ML-r2SCAN predicts that Sc3As3Pd2S5 [I4/mmm] has an elastic constant C11 of 163 GPa. ML-r2SCAN predicts that PbAgCrF6 [Fmm2] has an elastic constant C11 of 96 GPa. ML-r2SCAN+rVV10 gives LiI [I4/mmm] an elastic constant C11 of 36 GPa. ML-r2SCAN predicts that Nb3Ti2Ta4Sc9N18 [P2_1/c] has an elastic constant C11 of 501 GPa. ML-r2SCAN predicts that Ca6SmAl9GaPd5 [R3m] has an elastic constant C11 of 122 GPa. ML-r2SCAN gives Ag8GeS6 [C2/c] an elastic constant C11 of 70 GPa. ML-r2SCAN gives Ga3Ru9B8 [P-62m] an elastic constant C11 of 445 GPa. ML-r2SCAN gives Rh3Er2Ge5 [C2/c] an elastic constant C11 of 205 GPa. ML-r2SCAN predicts that In2ZrHf3N2 [P4] has an elastic constant C11 of 269 GPa. ML-r2SCAN gives La15Y3Ir7 [I-43m] an elastic constant C11 of 71 GPa. ML-r2SCAN gives AuYO5S [C2/c] an elastic constant C11 of 101 GPa. ML-r2SCAN+rVV10 predicts that Al2BiP [I-42d] has an elastic constant C11 of 100 GPa. ML-r2SCAN gives BeNb2Si2 [Pmma] an elastic constant C11 of 374 GPa. ML-r2SCAN predicts that La2PCu [Pmmn] has an elastic constant C11 of 106 GPa. ML-r2SCAN+rVV10 predicts that Ba3SeS2 [P-3m1] has an elastic constant C11 of 76 GPa. ML-r2SCAN gives Ca3Hf2Mn3SN7 [P3m1] an elastic constant C11 of 294 GPa. ML-r2SCAN+rVV10 gives Ge6H6LaNO8S [P-1] an elastic constant C11 of 60 GPa. ML-r2SCAN+rVV10 gives Sr2CeThP4 [P2/m] an elastic constant C11 of 121 GPa. ML-r2SCAN predicts that Fe7CoIr24 [I4/mmm] has an elastic constant C11 of 476 GPa. ML-r2SCAN predicts that SnNi5Sb [P4/mmm] has an elastic constant C11 of 218 GPa. ML-r2SCAN gives ZnNp6Te2 [Cmmm] an elastic constant C11 of 100 GPa. ML-r2SCAN predicts that SnNb2Ta [Cmcm] has an elastic constant C11 of 249 GPa. ML-r2SCAN+rVV10 predicts that La6IrCo5 [C2/m] has an elastic constant C11 of 79 GPa. ML-r2SCAN gives BiEu2O2 [I4/mmm] an elastic constant C11 of 114 GPa.